Estimated by a model fitted to DFT

ScB$_2$ (10-11) (P6/mmm) grown on Cu$_3$Au (111) (Pm-3m); ML-r2SCAN+rVV10; interfacial work of separation 2.99 J m⁻²
Sr$_2$Nb$_5$O$_9$ (001) (P4/mmm) grown on Al (111) (Fm-3m); ML-r2SCAN+rVV10; interfacial work of separation 1.12 J m⁻²